Q: What does ML-r2SCAN meta-GGA give for a stack with a mixed oxide of yttrium (75%) and tellurium (25%) between amorphous SiO2 and amorphous HfO2 (remark: a learned potential made the glass; this method failed a lab check; the HfO2 is largely crystalline)?
A: The Vth shift is -0.43 V.

Q: What does ML-r2SCAN meta-GGA give for a stack with a mixed oxide of actinium (75%) and boron (25%) between amorphous SiO2 and amorphous HfO2 (remark: a learned potential made the glass; this method failed a lab check; the HfO2 is largely crystalline)?
A: The Vth shift is -0.54 V.

Q: What does ML-r2SCAN meta-GGA give for a stack with a mixed oxide of sodium (75%) and aluminum (25%) between amorphous SiO2 and amorphous HfO2 (remark: a learned potential made the glass; this method failed a lab check; the HfO2 is largely crystalline)?
A: The Vth shift is -1.21 V.

Q: What does ML-r2SCAN meta-GGA give for amorphous SiO2/HfO2 with an oxide layer of 75% Nd and 25% Ca (remark: a learned potential made the glass; this method failed a lab check; the HfO2 is largely crystalline)?
A: The Vth shift is -0.69 V.

Task: estimate the ML-r2SCAN meta-GGA result for amorphous SiO2/HfO2 with an oxide layer of 75% Sn and 25% Rb (remark: a learned potential made the glass; this method failed a lab check; the HfO2 is largely crystalline).
Answer: Vth shift -0.59 V

Task: estimate the ML-r2SCAN meta-GGA result for a stack with a mixed oxide of europium (75%) and lutetium (25%) between amorphous SiO2 and amorphous HfO2 (remark: a learned potential made the glass; this method failed a lab check; the HfO2 is largely crystalline).
Answer: Vth shift -0.38 V

Q: What does ML-r2SCAN meta-GGA give for a stack with a mixed oxide of tantalum (75%) and niobium (25%) between amorphous SiO2 and amorphous HfO2 (remark: a learned potential made the glass; this method failed a lab check; the HfO2 is largely crystalline)?
A: The Vth shift is -0.21 V.

Q: What does ML-r2SCAN meta-GGA give for amorphous SiO2/HfO2 with an oxide layer of Pm (remark: a learned potential made the glass; this method failed a lab check; the HfO2 is largely crystalline)?
A: The Vth shift is -0.55 V.